# Machine-learning estimates (not simulated directly)

Crystal & Space group & Functional & Result \\
\hline
Mg₂Sc₂Se₅ & P3̄m1 & ML-r²SCAN+rVV10 & estimated least direct gap slope with log volume 1.56 eV \\
Ba₇Ti₂Ta₄O₂₁ & R3̄m & ML-DFT (r2SCAN) & electron polaron binding 285 meV \\